A fitted model's guesses for possibly hypothetical materials (not simulated directly)

When La(111) on ZnWO4(010) (wolframite structure) is calculated with ML-r2SCAN+rVV10 (remark: this method failed a lab check), the work of separation (WoS) is 2.10 J m-2.
We ran ML-r2SCAN+rVV10 on ilmenite-type MgTiO₃ (101̄4) with a TiN (001) overlayer (remark: this method failed a lab check) and found that its work of separation (WoS) is 1.04 J m-2.
When rock salt-type MgO (001) with a Hf (0001) overlayer is calculated with ML-r2SCAN+rVV10 (remark: this method failed a lab check), the work of separation (WoS) is 1.05 J m-2.
We ran ML-r2SCAN+rVV10 on Si-terminated caesium chloride-type RuSi (111) with a Mo (110) overlayer (remark: this method failed a lab check) and found that its work of separation (WoS) is 4.22 J m-2.